Machine-learning estimates, not calculations

Task: estimate the ML-HSE06 result for Sb replacing a Ge atom paired with interstitial Mn in SiGe, ordered as zinc blende (the real alloy is random).
Answer: binding energy associated with Sb_Ge(+1) + Mn_i(0) → Sb_Ge–Mn_i(+1) 0.09 eV

Task: estimate the ML-estimated HSE06 result for a single Cl interstitial as a nearest neighbour of an extra F atom between lattice sites in quartz-type GeO2.
Answer: binding energy in the neutral charge state 3.37 eV

Task: estimate the ML-HSE06 result for an O interstitial beside a Li interstitial in m-HfO2.
Answer: binding energy associated with Li_i(+1) + O_i(0) → Li_i–O_i(+1) 0.25 eV

Q: What does ML-HSE06 give for N occupying one C site immediately neighbouring the Sb_C substitutional defect in 4H-SiC?
A: The binding energy of the +2 complex is -0.24 eV.

Task: estimate the estimated HSE06 result for a single Si atom replacing Al next to the Si_Al substitutional defect in alpha-Al2O3 [R-3c].
Answer: pair binding energy (Si_Al(-1) + Si_Al(+1) → Si_Al–Si_Al(0)) 1.1 eV

Task: estimate the estimated HSE06 result for In on the Sr site next to a missing Ti atom in antiferrodistortive SrTiO3.
Answer: charge-neutral pair binding energy 2.2 eV

Task: estimate the ML-estimated HSE06 result for a single Cl atom replacing O as a nearest neighbour of one In atom in place of a host Zr atom in monoclinic ZrO2 [P21/c].
Answer: neutral complex dissociation energy 5.14 eV

Task: estimate the surrogate HSE06 result for a complex of La in place of one Ga atom and Sc in place of one Ga atom in wurtzite GaN [P63mc].
Answer: binding energy (positive if they attract) (Fermi level at mid-gap) 0.03 eV

Q: What does ML-estimated HSE06 give for the Mn_Al-Cl_i pair in w-AlN?
A: The complex binding energy for total charge +1 is 0.92 eV.

Task: estimate the estimated HSE06 result for a nearest-neighbor pair of the cerium vacancy and a vacancy on the cerium site in ceria (CeO2).
Answer: equilibrium binding energy at mid-gap 0.19 eV

Q: What does estimated HSE06 give for one Cu atom in an interstitial position next to an interstitial Be atom in alpha-quartz SiO2 [P3221]?
A: The defect-pair binding energy for Be_i(0) + Cu_i(+1) → Be_i–Cu_i(+1) is 2.07 eV.

Task: estimate the estimated HSE06 result for Sb on Si's site next to Zn on Si's site in diamond cubic Si.
Answer: binding energy for all-neutral constituents 1.69 eV

Q: What does ML-predicted HSE06 give for the Be-on-Zn substitution and Sc on the Zn sublattice side by side in zinc-blende ZnSe [F-43m]?
A: The binding energy (positive if they attract) (Be_Zn(0) + Sc_Zn(+1) → Be_Zn–Sc_Zn(+1)) is 0.09 eV.

Q: What does ML-predicted HSE06 give for a Be atom occupying a Ca site paired with an extra, interstitial H atom in CaF2 [Fm-3m]?
A: The binding energy (positive if they attract) (Be_Ca(0) + H_i(+1) → Be_Ca–H_i(+1)) is 1.08 eV.

Task: estimate the estimated HSE06 result for a nearest-neighbor pair of substitutional P on the O sublattice and a Be_Ga substitution in β-Ga2O3.
Answer: binding energy (positive if they attract) (between neutral defects) 2.17 eV

Q: What does ML-estimated HSE06 give for Na occupying one Sc site immediately neighbouring Ba on the Sc sublattice in cubic Sc2O3 [Ia-3]?
A: The binding energy (attraction positive) for Ba_Sc(-1) + Na_Sc(-2) → Ba_Sc–Na_Sc(-3) is -0.27 eV.

Task: estimate the surrogate HSE06 result for Sn on Zn's site next to interstitial Fe in wurtzite ZnO.
Answer: binding energy of the complex formed via Sn_Zn(+2) + Fe_i(+1) → Sn_Zn–Fe_i(+3) -1.08 eV

Task: estimate the estimated HSE06 result for a vacancy on the La sublattice directly beside the In-on-La substitution in A-type La2O3.
Answer: binding energy of the neutral pair 0.44 eV

Task: estimate the estimated HSE06 result for Be on Ge's site next to Bi on Ge's site in Ge-I.
Answer: neutral complex dissociation energy 1.58 eV

Task: estimate the surrogate HSE06 result for In on the C sublattice directly beside a single H interstitial in diamond.
Answer: reaction energy gain for In_C(-1) + H_i(+1) → In_C–H_i(0) 2.99 eV

Task: estimate the ML-estimated HSE06 result for Sc on the Sn site beside Ga on the Sn site in rutile SnO2.
Answer: pair binding energy for a Fermi level at the conduction band's bottom -0.34 eV

Task: estimate the ML-HSE06 result for a Be atom occupying a Si site paired with Y on the Si site in Si2N2O [Cmc21].
Answer: binding energy of the pair in charge state -2 0.44 eV

Q: What does ML-HSE06 give for a complex of substitutional sodium on the zinc sublattice and a scandium atom occupying an indium site in InGaZnO4 [P2/m] (an ordered alloy)?
A: The binding energy (positive if they attract) (Na_Zn(0) + Sc_In(0) → Na_Zn–Sc_In(0)) is 0.12 eV.

Task: estimate the estimated HSE06 result for the nearest-neighbour pair of one Si atom in place of a host W atom and a single Fe interstitial in 2H-WSe2 [P63/mmc].
Answer: equilibrium binding energy at mid-gap 1.62 eV

Q: What does surrogate HSE06 give for a C atom occupying a N site beside Ag at a Si site in beta-Si3N4 [P63/m]?
A: The charge-neutral pair binding energy is 2.59 eV.

Q: What does ML-HSE06 give for a nearest-neighbor pair of a F atom occupying a S site and Al substituting for W in 2H-WS2 [P63/mmc]?
A: The neutral complex dissociation energy is 2.13 eV.

Q: What does ML-predicted HSE06 give for Ga on Be's site next to Ga on Be's site in wurtzite BeO?
A: The binding energy evaluated at the valence band's top is -0.83 eV.